A fitted model's guesses for possibly hypothetical materials (not first-principles results)

| compound | symmetry | theory | result |
|---|---|---|---|
| NiV2(PO4)3 | P-1 | ML-hybrid DFT (HSE06) | optical permittivity ε_opt 3.76 |
| SrCa3O4 | #166 | ML-hybrid DFT (HSE06) | optical permittivity ε_opt 3.35 |
| BaLa2ZnTeSe4 | I4/mcm | ML-r2SCAN and r2SCAN+rVV10 | optical permittivity ε_opt 7.65 |
| Na7Cd5GaTi3O16 | #14 | ML-DFT (r2SCAN) | electronic part of the relative permittivity at the r²SCAN level 4.10 |
| Ag2GaBSe4 | #82 | ML-r2SCAN and r2SCAN+rVV10 | optical permittivity ε_opt 7.85 |
| Na2PdF4 | #139 | ML-hybrid DFT (HSE06) | optical permittivity ε_opt 2.18 |
| Bi3In5S12 | #230 | ML-HSE06+D3 | optical permittivity ε_opt 8.4 |
| Bi2ZnO4 | #12 | ML-DFT (r2SCAN) | optical permittivity ε_opt 5.54 |
| MgRh2O4 | Fd-3m | ML-hybrid DFT (HSE06) | optical permittivity ε_opt 5.13 |
| lithium pertechnetate (LiTcO4) | #147 | ML-DFT (r2SCAN) | electronic part of the relative permittivity at the r²SCAN level 2.78 |
| C24H27NO6 | #1 | ML-r2SCAN+rVV10 and HSE06 | optical permittivity ε_opt 2.71 |
| BaMg2S3 | #63 | ML-DFT (r2SCAN) | optical permittivity ε_opt 4.56 |
| Ca3AsP2 | #189 | ML-DFT (r2SCAN) | electronic part of the relative permittivity at the r²SCAN level 7.65 |
| Sm3AsP2 | Cc | ML-DFT (r2SCAN) | electronic part of the relative permittivity at the r²SCAN level 14.5 |
| MoSiO5 | P4/mnc | ML-r2SCAN0 | optical permittivity ε_opt 3.35 |
| In7BSe20 | #8 | ML-hybrid DFT (HSE06) | optical permittivity ε_opt 7.15 |
| Al4GeSb2Te | #121 | ML-r2SCAN and r2SCAN+rVV10 | optical permittivity ε_opt 10.1 |
| Cu2MgSn3S8 | R-3m | ML-DFT (r2SCAN) | optical permittivity ε_opt 8.7 |
| LuAgSe2 | #19 | ML-DFT (r2SCAN) | electronic part of the relative permittivity at the r²SCAN level 7.77 |
| tungsten telluride (WTe2) | #160 | ML-HSE06+D3 | optical permittivity ε_opt 14.0 |
| Cu4NiO5 | #58 | ML-hybrid DFT (HSE06) | optical permittivity ε_opt 5.52 |
| cesium tetrafluoroantimonate(III) (CsSbF4) | #13 | ML-DFT (r2SCAN) | electronic part of the relative permittivity at the r²SCAN level 2.43 |
| Cu3O(SeO4)2 | #11 | ML-hybrid DFT (HSE06) | optical permittivity ε_opt 3.46 |
| InCrO3 | #15 | ML-r2SCAN+U and HSE06 | optical permittivity ε_opt 4.42 |
| Cu2MgSnS4 | I-42m | ML-DFT (r2SCAN) | electronic part of the relative permittivity at the r²SCAN level 7.99 |
| PbIn2O4 | #62 | ML-hybrid DFT (HSE06) | optical permittivity ε_opt 5.31 |
| SrFeF4 | #140 | ML-hybrid DFT (HSE06) | optical permittivity ε_opt 2.21 |
| NiV5O12 | #1 | ML-r2SCAN+U and HSE06 | optical permittivity ε_opt 5.30 |
| Sr2CuO2Cl2 | I4/mmm | ML-hybrid DFT (HSE06) | optical permittivity ε_opt 3.75 |
| ReSi8GeAs6Ir3 | P3m1 | ML-hybrid DFT (HSE06) | optical permittivity ε_opt 14.4 |
| Na6Be3(BO3)4 | R3c | ML-DFT (r2SCAN) | optical permittivity ε_opt 2.33 |
| La2Ga8GeTeAs10 | #216 | ML-DFT (r2SCAN) | optical permittivity ε_opt 15.5 |